Estimates for ideal, clean interfaces

At the ML-estimated r²SCAN+rVV10 level, cubic ScPd₃ (100) on a hexagonal Hf (0001) substrate shows a work of separation (WoS) of 4.89 J m-2.
At the ML-estimated r²SCAN+rVV10 level, monoclinic TaSe₃ (102̄) on a hexagonal NdGa₂ (0001) substrate shows a work of separation (WoS) of 1.99 J m-2.
According to ML-estimated r²SCAN+rVV10, D03-ordered Fe₃Al (111) on a t-ZrO₂ (101) substrate (remark: this method failed a lab check: work of separation) has a work of separation (WoS) of 1.58 J m-2.
According to ML-estimated r²SCAN+rVV10, I4/mcm Fe2B(001) on C2/m Gd3BiO3(001) (remark: this method failed a lab check: work of separation) has a work of separation (WoS) of 1.9 J m-2.
According to ML-estimated r²SCAN+rVV10, orthorhombic Ir₂Si (001) on a tetragonal TiAl₃ (001) substrate has a work of separation (WoS) of 4.43 J m-2.
According to ML-estimated r²SCAN+rVV10, orthorhombic Ru₂Si (100) on a hexagonal WC (101̄0) substrate has a work of separation (WoS) of 5.03 J m-2.
According to ML-estimated r²SCAN+rVV10, P6/mmm MgB2(10-11) on Fm-3m Ir(110) has a work of separation (WoS) of 4.34 J m-2.
At the ML-estimated r²SCAN+rVV10 level, tetragonal FePd (101) on a tetragonal Cr₅B₃ (001) substrate shows a work of separation (WoS) of 4.8 J m-2.
According to ML-estimated r²SCAN+rVV10, Os (0001)/monazite-type LaPO₄ (010) (remark: this method failed a lab check: a work of adhesion's change between two substrates) has an interfacial cleavage energy of 0.65 J m-2.
At the ML-estimated r²SCAN+rVV10 level, cubic RuAl (111) on a trigonal MgBe₂N₂ (0001) substrate (remark: this method failed a lab check: work of separation) shows a work of separation (WoS) of 1.87 J m-2.
At the ML-estimated r²SCAN+rVV10 level, orthorhombic Cs₂S₃ (110) on an orthorhombic AgCuS (100) substrate shows a work of separation (WoS) of 0.47 J m-2.
At the ML-estimated r²SCAN+rVV10 level, B2 PrCd (100) on a tetragonal BaTiO₃ (100) substrate (remark: this method failed a lab check: work of separation) shows a work of separation (WoS) of 2.83 J m-2.
According to ML-estimated r²SCAN+rVV10, P-3m1 Zr5Te6(10-10) on Cmcm ScSi(010) has a work of separation (WoS) of 1.27 J m-2.
According to ML-estimated r²SCAN+rVV10, cubic YIr₂ (111) on a rhombohedral Bi₂Se₃ (0001) substrate (remark: this method failed a lab check: work of separation) has a work of separation (WoS) of 2.03 J m-2.
At the ML-estimated r²SCAN+rVV10 level, P-3m1 TiSe2(0001) on P42/mnm CrO2(101) shows a work of separation (WoS) of 0.62 J m-2.
At the ML-estimated r²SCAN+rVV10 level, TaN (101̄0) [P6̄m2] on a tetragonal LaOF (001) substrate (remark: this method failed a lab check: work of separation) shows a work of separation (WoS) of 1.07 J m-2.
According to ML-estimated r²SCAN+rVV10, CsCl-type HoMg (110) on a hexagonal LaZn₅ (0001) substrate has a work of separation (WoS) of 2.58 J m-2.
According to ML-estimated r²SCAN+rVV10, R3m Sb2TeSe2(0001) on P42/mnm SnO2(101) has a work of separation (WoS) of 0.43 J m-2.
According to ML-estimated r²SCAN+rVV10, R-3m B13C2(01-12) on Pna21 CdP2(110) (remark: this method failed a lab check: work of separation) has a work of separation (WoS) of 2.66 J m-2.
At the ML-estimated r²SCAN+rVV10 level, tetragonal ZrH₂ (112) on a L12 Ni₃Si (110) substrate shows a work of separation (WoS) of 4.21 J m-2.
At the ML-estimated r²SCAN+rVV10 level, I-42m Cu2CdSnS4(001) on P42/mnm SnO2(100) shows a work of separation (WoS) of 0.37 J m-2.
At the ML-estimated r²SCAN+rVV10 level, tetragonal CuAu (101) on an orthorhombic SiSe₂ (110) substrate (remark: this method failed a lab check: work of separation) shows a work of separation (WoS) of 0.42 J m-2.
According to ML-estimated r²SCAN+rVV10, P-3m1 Ti2O(10-10) on P-31m BaSb2O6(11-20) (remark: this method failed a lab check: work of separation) has a work of separation (WoS) of 4.72 J m-2.
At the ML-estimated r²SCAN+rVV10 level, hexagonal MoP (101̄0) on a δ-TaNi₃ (010) substrate shows a work of separation (WoS) of 4.27 J m-2.
According to ML-estimated r²SCAN+rVV10, body-centered cubic Nb (110) on an orthorhombic SrSi₆N₈ (100) substrate (remark: this method failed a lab check: work of separation) has a work of separation (WoS) of 3.34 J m-2.
According to ML-estimated r²SCAN+rVV10, cubic GaSb (100) on a cubic CuI (110) substrate has a work of separation (WoS) of 0.2 J m-2.
According to ML-estimated r²SCAN+rVV10, tetragonal TaP (101) on a face-centered cubic Au (111) substrate has a work of separation (WoS) of 2.56 J m-2.
At the ML-estimated r²SCAN+rVV10 level, tetragonal Zr₉S₂ (001) on a body-centered cubic W (100) substrate shows a work of separation (WoS) of 5.79 J m-2.
At the ML-estimated r²SCAN+rVV10 level, cubic Ca (110) on an orthorhombic RuSb₂ (010) substrate (remark: this method failed a lab check: work of separation) shows a work of separation (WoS) of 2.14 J m-2.
According to ML-estimated r²SCAN+rVV10, Sc (0001)/monoclinic tungsten trioxide-type WO₃ (1̄01) (remark: this method failed a lab check: a work of adhesion's change between two substrates) has an interfacial cleavage energy of 2.71 J m-2.
At the ML-estimated r²SCAN+rVV10 level, hexagonal MoC (112̄0) on a trigonal Ti₆O (101̄0) substrate shows a work of separation (WoS) of 5.37 J m-2.
According to ML-estimated r²SCAN+rVV10, Ca (001)/MnP-type IrSi (011) (remark: this method has passed no lab check, and failed one on pairs that react) has an interfacial cleavage energy of 2.56 J m-2.